Neural-network predictions for possibly hypothetical materials

Crystal	Space group	System	Functional	Remark	Result
a-Al0.72Y0.19Si0.09O1.55	-	-	ML-r²SCAN	a learned potential made the glass	predicted Eg (with band tails) 4.29 eV
PbLa2ZrS7	Imma, #74	-	ML-r²SCAN	-	predicted energy gap 0.36 eV
a-Nb0.78B0.16Ca0.06O2.25	-	-	ML-r²SCAN	a learned potential made the glass	ε(0) 19.6
C8H12N2O8Mn	P2_1/c, #14	-	ML-r2SCAN+rVV10	-	hole effective mass 17.1 m_0
Rb2TlGaF6	Fm-3m	(111) surface	ML-r²SCAN	-	surface energy σ 0.24 J/m^2
RaZrSe3	Pnma	(100) surface	ML-r2SCAN+rVV10	-	ionization energy 5.68 eV
CsCu2(SeO4)2(OH)2	C2/m, #12	-	ML-r²SCAN	-	predicted energy gap 0.71 eV
Ba3MgSb2O9	P6_3/mmc, #194	Gd_{Mg} center	ML-DD-RSH-CAM	further charges may be stable; 4f levels left out	(0/+1) CTL above the VBM 6.06 eV
Nb3V6Ag6Bi2P3	Cmcm, #63	-	ML-r²SCAN	-	predicted energy gap 0.00 eV
Pnma Sb2Se3(101) on Ibam SiS2(010)	-	-	ML-r2SCAN+rVV10 with HSE06 band edges	-	valence-band edge of Sb2Se3 above that of SiS2 1.16 eV
Cs4LiAl2AgBi4	C2, #5	-	ML-HSE	-	predicted energy gap 0.92 eV
Bi16Mg7LaO48	Fmmm, #69	-	ML-r²SCAN	-	shear modulus μ 72 GPa
Ti in the Ir matrix (T = 500 K)	-	-	ML-r²SCAN	-	GB segregation free energy -0.22 eV
Ag7AlF12	P-1, #2	-	ML-r²SCAN	-	r2SCAN high-frequency relative permittivity 5.51
monolayer HfSe2 on Pt(111)	-	-	ML-r2SCAN+rVV10	-	unrelaxed work of separation W_sep 1.07 J/m^2
HfMn2Ru3 (10-1) surface	C2/m, #12	-	ML-r²SCAN	-	work function 4.06 eV
BiLaP2S6	R3	-	ML-r²SCAN	-	shear modulus μ 7.9 GPa
BaAu3Sb3	Pmmn	-	ML-GGA-PBEsol	-	compression modulus 72 GPa
Y3Ni3Ru	C2/m, #12	-	ML-r²SCAN	-	formation enthalpy -0.32 eV per atom
CsLaNb2O7	Imma	(121) surface	ML-r²SCAN	-	surface energy σ 0.76 J/m^2
SrNiScSe3	Cmcm, #63	-	ML-r²SCAN	-	formation enthalpy -1.63 eV per atom
KIn(CO3)2	R-3, #148	-	ML-r²SCAN	-	hole effective mass 6.0 m_0
junction between In0.6875Al0.3125As0.6875Sb0.3125 and GaSb0.1875As0.8125, strained to InAs0.9375Sb0.0625 (110)	-	-	ML-HSE06+SOC	this method failed a lab check	valence-band edge of In0.6875Al0.3125As0.6875Sb0.3125 above that of GaAs0.8125Sb0.1875 -0.26 eV
Pt3S2 (10-11) surface	R32, #155	-	ML-BEEF-vdW, on RPBE's structures	-	adsorption energy ΔE_N calculated with the BEEF-vdW functional 1.48 eV
PbCo2Mn2O8	Imm2, #44	-	ML-r2SCAN+U	-	formation enthalpy -1.51 eV per atom
Cu2HfSn	P6_3/mmc, #194	-	ML-GGA-PBEsol	-	electron-phonon resistivity at 300 K 34.8 μΩ-cm
La3CuO5	Pnma	La and Cu on each other's sites, charge: 0	ML-r²SCAN	-	swap energy ΔE_swap for two nearby atoms 3.07 eV
MgPtP2	P21/m	-	ML-PBEsol+SOC	-	electron-phonon resistivity at 300 K 52 μΩ-cm
Si3N4(11-20) (P6_3/m)/LiTaO3(11-20) (R3c) interface	-	-	ML-r2SCAN+rVV10	this method failed a lab check	work of separation per unit area 2.92 J/m^2
amorphous Al62B35Si3 oxide	-	-	ML-r2SCAN with HSE06's shift	a learned potential made the glass; this method failed a lab check	predicted Eg (Tauc) 6.37 eV
LiSb3H8C12O10	C2/c, #15	V_{Sb} center	ML-HSE	further charges may be stable	(-1/0) CTL above the VBM 1.81 eV
La6Mg3Ti3Nb4O28	R-3, #148	-	ML-r²SCAN	-	average electron effective mass 4.9 m_0